interface between niobium(110) and dinickel silicide (210) / ML-r2SCAN+rVV10 (remark: this method failed a lab check) / work of separation 4.4 J/m2
glassy Y2O3-Al2O3 (48 mol% Al2O3, balance Y2O3) / ML-r2SCAN+rVV10 (remark: a learned potential made the glass) / tensile modulus 121 GPa
CaCu5-type ThIr5(0001) on an orthorhombic silver metasilicate (010) substrate / ML-r2SCAN+rVV10 with HSE06 band edges (remark: this method failed a lab check) / n-type Schottky barrier height 0.4 eV
zirconium trisulfide monolayer/cadmium(0001) / ML-r2SCAN+rVV10 / unrelaxed W_sep 0.5 J/m2
bismuth oxychloride monolayer/titanium(11-20) / ML-r2SCAN+rVV10 with HSE06 band edges (remark: this method failed a lab check) / n-type Schottky barrier height 0.1 eV
zinc selenide (110)/palladium silicide interface / ML-r²SCAN / specific interfacial energy 1.2 J/m2
Ga2 O5 Zn2 (space group #160), one zinc and one gallium atom with their lattice sites swapped, charge: 0 / ML-r²SCAN / antisite pair formation energy (nearby sites) -0.2 eV
Ba1 Cu1 La1 Se3 (space group #63), Zr substituting for La, in the growth limit that most favours this defect / ML-r2SCAN+rVV10 with HSE06 band edges (remark: further charges may be stable) / defect formation energy with EF halfway between the VBM and CBM 0.5 eV
F5 Sr1 Y1 (space group #15), O substituting for F / ML-r2SCAN with HSE06 band edges (remark: further charges may be stable) / (1+/0) charge transition level above the VBM 1.9 eV
Br3 Na1 Te1 (space group #11) / ML-DD-RSH-CAM with spin-orbit coupling / predicted band gap Eg 2.8 eV
Ba1 Co1 Mo3 O8(10-10) surface (space group #186) / ML-r²SCAN / ionisation energy 4.2 eV
Ag12 Cl2 H8 Mn1 N4 Te2 (space group #2) / ML-r2SCAN+rVV10 / predicted band gap Eg 0.2 eV
VCo in contact with a-Al2O3 / ML-r²SCAN (remark: a learned potential made the glass; this method failed a lab check) / EWF 4.0 eV
interface between silver(001) and lanthanum hexaboride (111) / ML-r2SCAN+rVV10 (remark: this method failed a lab check) / work of separation 1.4 J/m2
zinc selenite(001) surface (space group #12) / ML-r²SCAN / specific surface energy 0.2 J/m2
Cu(111) on CaF2(111) (fluorite structure) / ML-r2SCAN+rVV10 with HSE06 band edges / n-type Schottky barrier height 4.0 eV